{"formula": "cubic Sc3Al2C", "sg": "P4132", "case": "Al–Sc exchange defect, charge: 0", "xc": "ML-DFT (r2SCAN)", "swap energy ΔE_swap for two nearby atoms [eV]": 2.47}
{"formula": "cubic La6YTe8", "sg": "Fm-3m", "xc": "ML-DFT (r2SCAN)", "room-temperature resistivity [uOhm cm]": 41.8}
{"formula": "triclinic Lu3AuO6", "sg": "P-1", "xc": "ML-DFT (r2SCAN)", "remark": "without LO-TO splitting", "top zone-centre optical mode [1/cm]": 666}
{"formula": "hexagonal aluminum nitride (AlN)", "sg": "P63mc", "case": "Be_Al", "xc": "ML-PBE0", "remark": "further charges may be stable", "(+1/0) level relative to the valence band maximum [eV]": 0.47}
{"formula": "tetragonal InRu2GeAs", "sg": "I4mm", "xc": "ML-hybrid DFT (HSE06)", "predicted bandgap [eV]": 0.00}
{"formula": "trigonal diniobium carbide (Nb2C)", "sg": "P-3m1", "case": "Nb vacancy migration, path: the easiest", "xc": "ML-r2SCAN on a learned potential's paths", "diffusion barrier [eV]": 2.55}
{"formula": "triclinic CuGaAl4Se8", "sg": "P-1", "xc": "ML-r2SCAN+rVV10", "CBM effective mass [mₑ]": 0.28}
{"formula": "GaAs0.4375Sb0.5625/Al0.25Ga0.75As0.25Sb0.75 heterostructure, strained to GaSb (001)", "xc": "ML-HSE06 + spin-orbit coupling", "remark": "this method failed a lab check", "valence band lineup (GaAs0.4375Sb0.5625 measured from Al0.25Ga0.75As0.25Sb0.75) [eV]": 0.08}